Machine-learning estimates, not calculations

Crystal, Symmetry, Case, Method, Remark, Ε(+7/+5) above the valence band maximum [eV]
polar orthorhombic HfO2, Pca21, interstitial K beside a S atom occupying an O site, ML-predicted HSE06, shallow levels aren't counted, 0.69